Estimated by a model fitted to DFT

- Cmcm SnSe(111)/Fm-3m SrO(100) interface: ML-estimated r²SCAN+rVV10 interfacial work of separation 0.67 J m-2